Rough figures, taken from calculations and perturbed at random

Crystal, Space group, System, Theory, Remark, Result
β-Si3N4, -, Hf(Si)–O(i) pair, approximate HSE, -, "E_bind (neutral pair from neutral constituents, positive means attraction) 0.99 eV"
monoclinic HfO2, P21/c, F(O)–Sr(Hf) pair, approximate HSE, -, "E_bind (F(O) (q = +1) + Sr(Hf) (q = -2) -> (F(O)–Sr(Hf)) (q = -1), positive means attraction) 1.04 eV"
monoclinic ZrO2, P21/c, Ca(Zr)–V(O) pair, approximate HSE, -, "E_bind (Ca(Zr) (q = -2) + V(O) (q = 0) -> (Ca(Zr)–V(O)) (q = -2), positive means attraction) -0.23 eV"
AlN, -, B(Al)–B(Al) pair, approximate HSE, some electrons of B_Al–B_Al(-2) may be the host's own, (0/2-) CTL above the VBM 5.46 eV
monoclinic Ga2O3, -, Zn(Ga)–V(Ga) pair, approximate HSE, Zn_Ga–v_Ga(-3) may not be converged; Zn_Ga–v_Ga can rearrange into a lower defect, (0/3-) CTL above the VBM 1.8 eV
Si, -, "vacancy-mediated C diffusion on the Si sublattice, neutral, unpaired electrons: 2", approximate r²SCAN, "If the spin changes on the way, to 0 unpaired electrons, the barrier in r2SCAN could be as low as 2.46 eV; If the spin changes on the way, to 0 unpaired electrons, the barrier in HSE06 could be as low as 2.37 eV", migration barrier for 3D diffusion 2.67 eV
GaN, -, Cd(Ga)–Fe(Ga) pair, approximate HSE, -, "E_bind (neutral pair from neutral constituents, positive means attraction) 0.13 eV"
YOF, R-3m, "Na migration by the interstitial mechanism, rhombohedral, charge +1", approximate r²SCAN, -, migration energy barrier Em parallel to the (0 0 1) plane 3.29 eV
InGaZnO4, P2/m, "vacancy of Ga next to a vacancy of O, an ordered alloy", approximate HSE, the host may rearrange around v_Ga–v_O(+2); a lower state of v_Ga–v_O(+2) may be missing, (2+/0) CTL below the CBM 2.12 eV
GaSb, -, "interstitial Mg (Mg(i)) diffusion, +2 charge state", approximate r²SCAN, -, migration barrier for 3D diffusion 0.71 eV
WS2, P63/mmc, "Cu migration by the interstitial mechanism, bulk 2H, charge +1", approximate HSE, -, migration energy barrier Em parallel to the (0 0 1) plane 0.53 eV
cubic Y2O3, -, Al(Y)–Al(Y) pair, approximate HSE, -, "E_bind (Al(Y) (q = -1) + Al(Y) (q = 0) -> (Al(Y)–Al(Y)) (q = -1), positive means attraction) 0.98 eV"